According to ML-r²SCAN+rVV10, P63/mmc Ta2AlC(0001) on P6/mmm TaB2(0001) has a contact potential difference of -0.2 eV. According to ML-r²SCAN+rVV10, a NiSb<sub>2</sub>(101) [Pnnm]/CuTe(001) [Pmmn] stack has a contact potential difference of 0.0 eV. According to ML-r²SCAN+rVV10, an Al(100) [Fm-3m]/CuMnAs(001) [P4/nmm] stack has a contact potential difference of -0.4 eV. At the ML-r²SCAN+rVV10 level, a Hf(0001) [P6<sub>3</sub>/mmc]/Ta<sub>2</sub>N(10-10) [P-31m] stack shows a contact potential difference of 0.3 eV. At the ML-r²SCAN+rVV10 level, a ZrSi<sub>2</sub>(010) [Cmcm]/AuSn(10-11) [P6<sub>3</sub>/mmc] stack shows a contact potential difference of -0.8 eV. According to ML-r²SCAN+rVV10, an As(0001) [R-3m]/Al(111) [Fm-3m] stack has a contact potential difference of 0.3 eV. According to ML-r²SCAN+rVV10, a BaPd(010) [Cmcm]/HoTl(100) [Pm-3m] stack has a contact potential difference of -1.4 eV. At the ML-r²SCAN+rVV10 level, a Sn(100) [I4<sub>1</sub>/amd]/TiN(100) [Fm-3m] stack shows a contact potential difference of 1.3 eV. At the ML-r²SCAN+rVV10 level, a ThNi<sub>2</sub>(10-10) [P6/mmm]/ZrIr<sub>3</sub>(111) [Pm-3m] stack shows a contact potential difference of -0.1 eV. According to ML-r²SCAN+rVV10, a CoSn(0001) [P6/mmm]/Ta(110) [Im-3m] stack, lattice match 2 has a contact potential difference of -0.3 eV. At the ML-r²SCAN+rVV10 level, a BaAg<sub>5</sub>(0001) [P6/mmm]/Ti(0001) [P6<sub>3</sub>/mmc] stack shows a contact potential difference of -0.5 eV. At the ML-r²SCAN+rVV10 level, an Ir<sub>2</sub>P(100) [Fm-3m]/TaIrTe<sub>4</sub>(001) [Pmn2<sub>1</sub>] stack shows a contact potential difference of 0.6 eV.